Output of a DFT surrogate for real and hypothetical materials.

We ran ML-r2SCAN+rVV10 on Ta2Pt3Se8 (space group Pbam) and found that its shear modulus μ is 22.1 GPa.
We ran ML-DFT (r2SCAN) on EuPtGe3 (space group I4mm) and found that its ωp is 3.72 eV.
We ran ML-r2SCAN+rVV10 on cubic Laves phase MgCu2(100) covered by face-centered cubic Rh(111) (remark: this method failed a lab check) and found that its work of separation (WoS) is 3.81 J m-2.
We ran an ML model of a dielectric-dependent hybrid + spin-orbit coupling on the β-(InxGa1−x)2O3 (x = 0.25)/β-AlInxGa1−xO3 (x = 0.25) heterojunction, strained to β-Ga2O3 (001) (remark: this method failed a lab check) and found that its band offset VBM(β-In0.5Ga1.5O3) − VBM(β-AlIn0.25Ga0.75O3) is 0.27 eV.
When Pt3Fe on amorphous Al2O3 is calculated with ML-DFT (r2SCAN) (remark: a learned potential made the glass; this method failed a lab check), the effective work function is 5.20 eV.
We ran ML-HSE06 + spin-orbit coupling on In0.8125Al0.1875As0.5P0.5/Al0.25Ga0.75As0.5Sb0.5 on GaAs(110) (remark: this method failed a lab check) and found that its band offset VBM(In0.8125Al0.1875As0.5P0.5) − VBM(Al0.25Ga0.75As0.5Sb0.5) is -0.60 eV.
We ran ML-r2SCAN with HSE06 band edges on a hydrogen interstitial in FePS (space group P21/c) (remark: further charges may be stable) and found that its ε(+1/0) − Ev is 0.96 eV.
When F on Te's site in CaAl2Te4 (space group P4/nbm) (in the growth that favours it most) is calculated with ML-r2SCAN+rVV10 with HSE06 band edges (remark: further charges may be stable), the formation energy ΔEf with the Fermi level at the center of the bandgap is 1.51 eV.
When the Co–V exchange defect in Co2V4O13 (space group P21/c) (charge: 0) is calculated with ML-r2SCAN+U, the site-exchange energy for two neighboring atoms is 1.75 eV.
When non-crystalline Zr0.27Ti0.26Ba0.25Si0.22Ox is calculated with ML-r2SCAN+rVV10 (remark: a learned potential made the glass), the modulus of elasticity in tension is 76 GPa.
We ran ML-r2SCAN with HSE06's shift on non-crystalline Ta–Te–Se (7 at.% Ta, 48 at.% Te and 45 at.% Se) (remark: a learned potential made the glass; this method failed a lab check) and found that its estimated Tauc band gap is 0.75 eV.
We ran ML-DFT (r2SCAN) on the a-Al2O3/Zr3Ir interface (remark: a learned potential made the glass) and found that its ideal work of separation with unrelaxed surfaces is 3.37 J m-2.
When Cs2H6TeO6Br2 (space group P21/c) is calculated with ML-DFT (r2SCAN), the conduction-band effective mass is 0.71 m_0.
When amorphous In46Sn29Ga15As10 oxide is calculated with ML-DFT (r2SCAN) (remark: a learned potential made the glass), the low-frequency dielectric constant is 14.5.
We ran ML-DFT (r2SCAN) on FeSc5Pd2 (space group I4/mmm) and found that its compression modulus is 84 GPa.
We ran ML-r2SCAN with HSE06 band edges on the TaIr3/AlSb(110) metal-semiconductor junction (remark: this method failed a lab check) and found that its n-type Schottky barrier height is 0.96 eV.